Surrogate-model predictions

ML-r²SCAN+rVV10 predicts that hexagonal ruthenium(10-11)/orthorhombic Ag3Sn(100) has a work of separation of 3.29 J/m².
ML-r²SCAN+rVV10 gives double perovskite tricalcium tungstate (010)/orthorhombic BaSiN2(010) a work of separation of 0.71 J/m².
ML-r²SCAN+rVV10 predicts that face-centered cubic palladium(100)/body-centered cubic tungsten(100) has a work of separation of 5.23 J/m².
ML-r²SCAN+rVV10 predicts that face-centered cubic aluminum(110)/orthorhombic indium monosulfide (010) (remark: this method failed a lab check: work of separation) has a work of separation of 1.22 J/m².
ML-r²SCAN+rVV10 predicts that D8m pentatungsten trisilicide (101)/trigonal aluminum phosphate (10-10) (remark: this method failed a lab check: work of separation) has a work of separation of 1 J/m².
ML-r²SCAN+rVV10 predicts that hexagonal titanium diboride (0001)/tetragonal BST50(100) [perovskite (110)] (remark: this method failed a lab check: work of separation) has a work of separation of 2.86 J/m².
ML-r²SCAN+rVV10 predicts that orthorhombic BaB2Se6(001)/orthorhombic scandium(III) selenide (001) has a work of separation of 0.45 J/m².
ML-r²SCAN+rVV10 gives cubic nickel monoaluminide (110)/bixbyite thulium oxide (110) (remark: this method failed a lab check: work of separation) a work of separation of 1.73 J/m².
ML-r²SCAN+rVV10 predicts that tetragonal zirconium dihydride (101)/full-Heusler Co2MnGe(110) has a work of separation of 2.77 J/m².
ML-r²SCAN+rVV10 predicts that the sodium oxide (111)/lead(111) interface (remark: this method failed a lab check: a work of adhesion's change between two substrates) has a work of separation of 0.43 J/m².
ML-r²SCAN+rVV10 predicts that tetragonal PdHg(101)/tetragonal lutetium orthovanadate (100) (remark: this method failed a lab check: work of separation) has a work of separation of 0.55 J/m².
ML-r²SCAN+rVV10 predicts that Im-3m V(100) on P-3m1 SrZn2P2(0001) (remark: this method failed a lab check: work of separation) has a work of separation of 2.81 J/m².
ML-r²SCAN+rVV10 gives P-6m2 WC(10-10) on Fm-3m K2S(110) (remark: this method failed a lab check: work of separation) a work of separation of 0.64 J/m².
ML-r²SCAN+rVV10 gives monoclinic PbTi3O7(100)/tetragonal bismuth oxytelluride (112) a work of separation of 0.53 J/m².
ML-r²SCAN+rVV10 gives tetragonal Ta4N5(100)/tetragonal tin(IV) fluoride (001) (remark: this method failed a lab check: work of separation) a work of separation of 2.45 J/m².
ML-r²SCAN+rVV10 gives monoclinic lutetium niobate (110)/trigonal neodymium oxyselenide (01-11) a work of separation of 1.11 J/m².
ML-r²SCAN+rVV10 gives D0a Cu3Al(100)/cubic iron rhodium (110) a work of separation of 3.65 J/m².
ML-r²SCAN+rVV10 gives cubic Ca3SnO(110)/cubic lead fluoride (110) a work of separation of 1.7 J/m².
ML-r²SCAN+rVV10 gives rhombohedral ZnPdF6(0001)/β-TeO3(0001) a work of separation of 1.5 J/m².
ML-r²SCAN+rVV10 gives R-3m KDyS2(0001) on Fm-3m LiBr(110) a work of separation of 0.28 J/m².
ML-r²SCAN+rVV10 predicts that cubic iridium(100)/tetragonal InGaSb2(001) [zincblende (100)] (remark: this method failed a lab check: work of separation) has a work of separation of 3.5 J/m².
ML-r²SCAN+rVV10 gives the B-terminated yttrium diboride (0001)/silver(111) interface (remark: this method has passed no lab check, and failed one on pairs that react) a work of separation of 3.05 J/m².
ML-r²SCAN+rVV10 predicts that I-4 Zr3Te(100) on P63/mmc K3As(10-11) (remark: this method failed a lab check: work of separation) has a work of separation of 1.18 J/m².
ML-r²SCAN+rVV10 predicts that the Ca-terminated calcium stannate (010)/titanium(0001) interface (remark: this method failed a lab check: a work of adhesion's change between two substrates) has a work of separation of 2.09 J/m².
ML-r²SCAN+rVV10 gives body-centered cubic lithium(110)/NaCl-type protactinium nitride (100) a work of separation of 1.32 J/m².
ML-r²SCAN+rVV10 predicts that hexagonal lead iodide (0001) [4H polytype]/cubic germanium(100) has a work of separation of 0.26 J/m².
ML-r²SCAN+rVV10 predicts that the ε-TaN-type tantalum nitride (10−11)/scandium(0001) interface (remark: this method has passed no lab check, and failed one on pairs that react) has a work of separation of 4.05 J/m².
ML-r²SCAN+rVV10 predicts that tetragonal titanium aluminide (001)/tetragonal Zr3Ge(100) has a work of separation of 3.75 J/m².
ML-r²SCAN+rVV10 gives tetragonal Hf2Ge(211)/marcasite-type nickel diantimonide (010) a work of separation of 2.09 J/m².
ML-r²SCAN+rVV10 gives rhombohedral barium hexafluorosilicate (11-20)/zircon-type zirconium silicate (110) a work of separation of 0.32 J/m².
ML-r²SCAN+rVV10 predicts that L12 ScRh3(111)/cubic rubidium oxide (111) (remark: this method failed a lab check: work of separation) has a work of separation of 0.56 J/m².
ML-r²SCAN+rVV10 predicts that monoclinic Hf2Te(100)/cubic iron rhodium (110) has a work of separation of 2.53 J/m².